Estimated by a model fitted to DFT

Q: What does ML-predicted HSE06 give for Ta on the Ga sublattice and an interstitial F atom on neighbouring sites in β-Ga2O3?
A: The binding energy (positive if they attract) (Fermi level at the conduction band's bottom) is 0.54 eV.

Q: What does estimated r2SCAN give for interstitial Hf atoms carrying total charge 0 in GaP (F-43m) (zinc-blende)?
A: The long-range migration barrier is 1.49 eV.

Task: estimate the ML-HSE06 result for a complex of one Cu atom in place of a host Ti atom and Nb occupying one Ti site at nearest-neighbour separation in anatase TiO2 (I41/amd) (remark: shallow levels aren't counted).
Answer: transition level above valence band (-1/-2) 1.81 eV

Task: estimate the surrogate HSE06 result for substitutional P on the O sublattice next to Ta on the Zr site in monoclinic ZrO2 (remark: shallow levels aren't counted).
Answer: E(0/-1) − E_VBM 4.76 eV

Q: What does ML-estimated HSE06 give for a vacancy on the N sublattice as a nearest neighbour of Be at an interstitial site in sinoite (Si2N2O) (remark: shallow levels aren't counted)?
A: The transition level for +1/0 relative to the VBM is 4.9 eV.

Task: estimate the ML-HSE06 result for a complex of substitutional P on the Te site and substitutional I on the Te site at nearest-neighbour separation in zinc-blende CdTe.
Answer: Fermi-level-dependent binding energy at the conduction band's bottom 0.38 eV

Q: What does estimated r2SCAN give for the 0 state of N atom at an interstitial site in silicon?
A: The migration energy is 1.14 eV.

Task: estimate the surrogate HSE06 result for Ni substituting for Hf immediately neighbouring H at an interstitial site in monoclinic HfO2 (P21/c) (remark: shallow levels aren't counted).
Answer: transition level above valence band (+1/0) 1.18 eV

Q: What does ML-estimated HSE06 give for Cl on N moving with a neighbouring V_N [+3] in wurtzite GaN?
A: The activation energy for migration is 3.97 eV.

Q: What does surrogate HSE06 give for Lu substituting for Zn directly beside the H_i defect in zincite (ZnO)?
A: The stabilization energy of the pair in Lu_Zn(+1) + H_i(+1) → Lu_Zn–H_i(+2) is -0.42 eV.

Task: estimate the ML-predicted HSE06 result for the Hf_Ti-P_O pair in tetragonal SrTiO3.
Answer: pair binding energy for a Fermi level at the host's own trapped hole's level 0.12 eV

Q: What does surrogate HSE06 give for Mn_Si + V_Si complex, q = -3 in SiC (4H)?
A: The migration barrier is 3.78 eV.

Q: What does estimated HSE06 give for Cd(i) carrying total charge +2 in In2O3 (Ia-3) (bixbyite)?
A: The energy barrier for diffusion (excluding formation) is 0.74 eV.

Task: estimate the surrogate HSE06 result for one B atom in place of a host Ge atom next to the O-on-Ge substitution in germanium.
Answer: energy gain upon B_Ge(-1) + O_Ge(0) → B_Ge–O_Ge(-1) 0.14 eV

Q: What does ML-HSE06 give for substitutional W on the Ge site and substitutional F on the O site side by side in rutile GeO2?
A: The charge-neutral pair binding energy is 0.34 eV.

Q: What does surrogate HSE06 give for interstitial C adjacent to a single Cl atom replacing C in diamond?
A: The energy released by the reaction Cl_C(0) + C_i(0) → Cl_C–C_i(0) is 6.18 eV.